tetragonal Ti$_{2}$AuGa (P4/mmm) was studied in ML-r2SCAN, where its absorptive part of the interband relative permittivity at 2 eV equals 15.9.
MnRh3Zn4 (P4/mmm) was studied in ML-r2SCAN, where its absorptive part of the interband relative permittivity at 2 eV equals 19.3.